Surrogate-model predictions for real and hypothetical materials (not calculations)

ML-r2SCAN+rVV10 shifted to the HSE06 gap run on Ag2Br3Cs (space group Pmmn) finished: Vd = 23
ML-r2SCAN+U shifted to the HSE06 gap run on Na4CoSiO6 (space group C2/c) finished: Vd = 8